Surrogate-model predictions

Within ML-predicted HSE06, the F_O-Ni_i complex in rutile TiO2 (P42/mnm) (remark: shallow levels aren't counted) is found to have a transition level above valence band (+3/+2) of 1.74 eV. A complex of a Cd_Hf substitution and a Mn atom occupying a Hf site in baddeleyite-type HfO2 was studied in ML-estimated HSE06 (remark: shallow levels aren't counted), where its transition level above valence band (0/-1) equals 1.12 eV. Co at an interstitial site next to vanadium at an interstitial site in diamond (C) was studied in estimated DFT-HSE06 (remark: shallow levels aren't counted), where its transition level above valence band (+3/+2) equals 0.69 eV. The N monovacancy paired with substitutional W on the B site at nearest-neighbour distance in bulk hexagonal BN was studied in estimated HSE06 (remark: shallow levels aren't counted), where its -1/-2 ionization level above the VBM equals 5.33 eV. Within ML-HSE06, a Ge monovacancy adjacent to vanadium incorporated on the Si sublattice in zinc-blende Si0.5Ge0.5 (an ordered alloy) (remark: shallow levels aren't counted) is found to have a transition level above valence band (0/-1) of 0.21 eV. The nearest-neighbour configuration of La at a site normally held by Be and Y occupying one Be site in wurtzite BeO was studied in surrogate HSE06 (remark: shallow levels aren't counted), where its ε(-1/-2) referenced to the valence band edge equals 8.56 eV. Within ML-HSE06, Ba occupying one Al site paired with a single Si atom replacing Al at nearest-neighbour distance in alpha-Al2O3 (remark: shallow levels aren't counted) is found to have a transition level for 0/-2 relative to the VBM of 7.29 eV. A single Ca atom replacing Al with the Te-on-N substitution as its nearest neighbour in 2H-AlN was studied in ML-HSE06 (remark: shallow levels aren't counted), where its ε(+1/0) above the valence band maximum equals 1.57 eV. B at a site normally held by Si paired with one Al atom in place of a host Hf atom at nearest-neighbour distance in hafnon (HfSiO4) was studied in estimated HSE06 (remark: shallow levels aren't counted), where its transition level above valence band (-1/-2) equals 1.9 eV. Within ML-estimated HSE06, substitutional Sc on the Hf sublattice paired with a Zr_O substitution in HfZrO4 (Pc) (an ordered alloy) (remark: shallow levels aren't counted) is found to have a transition level for +5/+3 relative to the VBM of 2.53 eV. K at a site normally held by Zr and a single Ti atom replacing Zr on neighbouring sites in monoclinic ZrO2 was studied in ML-estimated HSE06 (remark: shallow levels aren't counted), where its 0/-1 level relative to the VBM equals 1.03 eV. Within ML-HSE06, the Y_Ge-Zr_Ge pair in quartz-type GeO2 (remark: shallow levels aren't counted) is found to have a ε(0/-1) referenced to the valence band edge of 2.12 eV. Within surrogate HSE06, the 1NN complex of Cd occupying one Ga site with Ta substituting for Ga in wurtzite GaN (P63mc) (remark: shallow levels aren't counted) is found to have a +1/0 level, VBM-referenced of 2.94 eV. Within estimated HSE06, the Hf_Zn-W_Zn complex in zinc-blende ZnSe (remark: shallow levels aren't counted) is found to have a E(+1/0) − E_VBM of 2.13 eV. Nb substituting for Si adjacent to F occupying one O site in Si2N2O (Cmc21) was studied in estimated HSE06 (remark: shallow levels aren't counted), where its E(+2/+1) − E_VBM equals 2.24 eV. Within ML-predicted HSE06, the Cl_C-V_Si pair in 3C-SiC (remark: shallow levels aren't counted) is found to have a location of ε(+1/0) above the valence band edge of 1.61 eV.